Machine-learning estimates, not calculations

At the ML-predicted r²SCAN+rVV10 level, a Si₂N₂O(100)/LiCoO₂(0001) junction shows an ideal work of separation of 1.36 J m-2.